Output of a DFT surrogate (not first-principles results)

Compound & Symmetry & Functional & Estimated band gap [eV] \\
\hline
triclinic La$_{2}$MnO$_{2}$Se$_{2}$ & P-1, triclinic & ML-DFT-r2SCAN & 1.94 \\
monoclinic RhV$_{5}$O$_{12}$ & C2, monoclinic & ML-r2SCAN+U & 0.38 \\
orthorhombic ZnFe$_{2}$S$_{4}$ & Ama2, orthorhombic & ML-DFT-r2SCAN & 0.86 \\
triclinic LiCo$_{4}$AlO$_{8}$ & P-1, triclinic & ML-r2SCAN+rVV10 & 1.45 \\